# Machine-learning estimates for materials that may not exist (not first-principles results)

With ML-HSE06, we obtain for NaInS2 (P63/mmc) an electronic permittivity of 5.29.
Calculations on orthorhombic Ta3ScN6 (Pmn21) with ML-r2SCAN yield an electronic permittivity by r2SCAN of 12.2.
With ML-HSE06, we obtain for tetragonal CeSrNa2F8 (I-4m2) an electronic permittivity of 2.30.
With ML-HSE06, we obtain for monoclinic Fe4Y2Ba6O15 (P2/c) an electronic permittivity of 3.89.
Calculations on CsMgPO4 (Pnma) with ML-HSE06 yield an electronic permittivity of 2.36.
Calculations on NaSbI4 (C2/m) with ML-r2SCAN and r2SCAN+rVV10 yield an electronic permittivity of 5.83.
With ML-r2SCAN, we obtain for triclinic Al4BaO6F2 (P-1) an electronic permittivity of 2.65.
With ML-HSE06, we obtain for orthorhombic BeBaNH3 (Pnma) an electronic permittivity of 3.83.
With ML-HSE06, we obtain for tetragonal SnAg3Cr2F13 (I41/amd) an electronic permittivity of 2.48.
With ML-r2SCAN, we obtain for CdP2 (P43212) an electronic permittivity of 8.7.
Calculations on monoclinic Hg12Ca3As4O25 (C2) with ML-HSE06 yield an electronic permittivity of 4.12.
Calculations on Ge6Se3S4N2 (P21/c) with ML-HSE06 yield an electronic permittivity of 5.83.
With ML-r2SCAN, we obtain for monoclinic C6H8NO3P (P21) an electronic permittivity by r2SCAN of 2.65.
With ML-HSE06, we obtain for La3Ga5SnO14 (P3) an electronic permittivity of 3.67.
With ML-HSE06, we obtain for tetragonal Al2BeGe2O8 (I41/acd) an electronic permittivity of 3.22.
With ML-HSE06, we obtain for orthorhombic W2CrLiO8 (Pnn2) an electronic permittivity of 4.79.